Estimated by a model fitted to DFT

Formula	Symmetry	System	Theory	Remark	Result
4H-CSi	P63mc	B–Mg defect pair (B_Si–Mg_Si)	ML-predicted hybrid DFT (HSE06)	shallow levels aren't counted	transition level below conduction band (+1/0) 3.01 eV
ZnS	F-43m	Se migration by the interstitial mechanism, zinc-blende, charge 0	estimated DFT (r2SCAN)	-	migration barrier 0.75 eV
monoclinic O2Zr	-	Cu–Na defect pair (Cu_Zr–Na_i)	ML-predicted hybrid DFT (HSE06)	-	binding energy (positive if they attract) (Cu_Zr(0) + Na_i(+1) → Cu_Zr–Na_i(+1)) 0.8 eV
2H-Se2W	-	Cl–S defect pair (Cl_Se–S_Se)	surrogate hybrid DFT (HSE06)	shallow levels aren't counted	transition level below conduction band (+1/0) 0.18 eV
hexagonal BN	-	vacancy–Cu defect pair (V_N–Cu_i)	ML-estimated hybrid DFT (HSE06)	-	binding energy (positive if they attract) (v_N(-1) + Cu_i(-1) → v_N–Cu_i(-2)) 2.58 eV
rock-salt MgO	-	B–Cl defect pair (B_Mg–Cl_O)	estimated hybrid DFT (HSE06)	-	binding energy (positive if they attract) (B_Mg(0) + Cl_O(+1) → B_Mg–Cl_O(+1)) 1.25 eV
bixbyite In2O3	Ia-3	C on In's site next to Ge on In's site	ML-estimated hybrid DFT (HSE06)	shallow levels aren't counted	transition level above valence band (+2/+1) 2.58 eV
diamond cubic Si	Fd-3m	K–N defect pair (K_i–N_i)	estimated hybrid DFT (HSE06)	shallow levels aren't counted	transition level above valence band (+1/0) 0.31 eV
β-N4Si3	-	Ta interstitial migration, +1 charge state	estimated DFT (r2SCAN)	-	migration barrier 0.94 eV
zinc-blende InP	F-43m	Ga–vacancy defect pair (Ga_P–V_In)	estimated hybrid DFT (HSE06)	shallow levels aren't counted	transition level above valence band (+2/+1) 0.28 eV
zinc-blende GaAs	F-43m	Si on Ga's site next to interstitial K	estimated hybrid DFT (HSE06)	-	binding energy (positive if they attract) (Si_Ga(+1) + K_i(+1) → Si_Ga–K_i(+2)) -0.32 eV
alpha-quartz O2Si	-	vacancy–K defect pair (V_O–K_i)	ML-estimated hybrid DFT (HSE06)	-	binding energy (positive if they attract) (between neutral defects) 1.57 eV